At the ML-HSE06 + spin-orbit coupling level, a Ge0.25Si0.75/Ge0.5Si0.5 heterostructure, strained to Si (001) (remark: this method failed a lab check) shows a valence band offset of Si0.75Ge0.25 with respect to Si0.5Ge0.5 of -0.26 eV. At the ML-r2SCAN+U level, OsNa2O5 (P21/c) shows an electron effective mass of 6.0 m_0. According to ML-DFT (r2SCAN), the (102) facet of SnMg3Li2P4 (I-42m) has a specific surface energy of 0.73 J/m^2. At the ML-r2SCAN with HSE06 band edges level, Se_{Sb} in RuSb2 (Pnnm) (in the growth environment that most promotes this defect) (remark: further charges may be stable) shows a ΔH_f (E_F = E_VBM + E_g/2) of 0.32 eV.